ML estimates for possibly hypothetical materials (not simulated directly)

Calculations on Li₂SiS₃ in Pnma, no. 62 with ML-DFT-HSE06 yield a predicted energy gap of 3.95 eV. With ML-DFT-HSE06, we obtain for Rb₂As₄S₇ in P1̄, no. 2 a predicted energy gap of 2.53 eV. Calculations on SnCd₄Se₆ in C2/m, no. 12 with ML-DFT-HSE06 yield a predicted energy gap of 0.75 eV. Calculations on ScCdLiO₃ in C222₁, no. 20 with ML-DFT-HSE06 yield a predicted energy gap of 3.88 eV. With ML-DFT-HSE06, we obtain for AgYSrSe₃ in C2/m, no. 12 a predicted energy gap of 1.40 eV. Calculations on Ir₂AgIn₆Sr₂₄ in R3̄m, no. 166 with ML-DFT-HSE06 yield a predicted energy gap of 0.00 eV. With ML-G0W0 with spin-orbit coupling, we obtain for I₃Br₂Cl₆F in C2/c, no. 15 a predicted energy gap of 2.83 eV. Calculations on Sr4Mo4Se11 in C2 with ML-DFT-HSE06 yield a predicted energy gap of 1.31 eV. With ML-DFT-HSE06, we obtain for HfNa₈Sb₄ in Fd3̄m, no. 227 a predicted energy gap of 1.86 eV. Calculations on NbY₃O₇ in R3̄m, no. 166 with ML-DFT-HSE06 yield a predicted energy gap of 4.29 eV. Calculations on Ba₃SiS₂F₆ in P31m, no. 157 with ML-DFT-HSE06 yield a predicted energy gap of 4.86 eV. With ML-DFT-HSE06, we obtain for V₄SnS₈ in I4/mmm, no. 139 a predicted energy gap of 0.12 eV. Calculations on Bi2TeO6 in Aea2 with ML-G0W0 with spin-orbit coupling yield a predicted energy gap of 3.71 eV. With ML-DFT-HSE06, we obtain for Zn2MoO4 in Immm a predicted energy gap of 0.92 eV. With ML-DFT-HSE06, we obtain for Hf₈H₁₀Cl₁₄O₄ in P42₁2, no. 90 a predicted energy gap of 3.91 eV. With ML-DFT-HSE06, we obtain for HfK₂SeO₂ in Cmcm, no. 63 a predicted energy gap of 3.85 eV. With ML-DFT-HSE06, we obtain for Ni₁₆LiGe₁₅ in Pm, no. 6 a predicted energy gap of 0.00 eV. Calculations on Ba₄AsTe₂Br in Pm, no. 6 with ML-DFT-HSE06 yield a predicted energy gap of 1.81 eV. With ML-DFT-HSE06, we obtain for YBaNaBr₆ in P3̄1c, no. 163 a predicted energy gap of 5.67 eV. Calculations on In₃Ca₂O₆ in I4̄3m, no. 217 with ML-DFT-HSE06 yield a predicted energy gap of 0.00 eV. With ML-GW (G₀W₀@HSE06), we obtain for Na₆Cd₂Te₈ in C2/c, no. 15 a predicted energy gap of 1.38 eV. With ML-DFT-HSE06, we obtain for C₇H₁₂BrO₅P in P1̄, no. 2 a predicted energy gap of 5.34 eV. With ML-DFT-HSE06, we obtain for C₂₆H₂₄Cl₆Ga₂P₂ in P1̄, no. 2 a predicted energy gap of 4.47 eV. Calculations on Cd₂ZnCu₃O₆ in Pmna, no. 53 with ML-DFT-HSE06 yield a predicted energy gap of 2.36 eV. With ML-DFT-HSE06, we obtain for Ge₁₀H₁₆FN₃O₃ in P1̄, no. 2 a predicted energy gap of 3.40 eV. Calculations on SrLa2O4 in P1 with ML-DFT-HSE06 yield a predicted energy gap of 4.78 eV. With ML-G0W0 with spin-orbit coupling, we obtain for Li2Ga3SbO8 in R-3m a predicted energy gap of 5.67 eV. Calculations on V₄Mg₂SrK₆O₁₆ in P4/nbm, no. 125 with ML-GW (G₀W₀@r2SCAN) yield a predicted energy gap of 6.14 eV. With ML-DFT-HSE06, we obtain for Sr2Mo3(HPO4)2(PO4)2 in P21/c a predicted energy gap of 3.28 eV. With ML-DFT-HSE06, we obtain for KLaHfS4 in Imma a predicted energy gap of 2.58 eV. With ML-HSE06+D3, we obtain for La4Co2MnScO5TeSeF in P4/nmm a predicted energy gap of 1.02 eV. With ML-DFT-HSE06, we obtain for MnLiIO₆ in P312, no. 149 a predicted energy gap of 3.84 eV.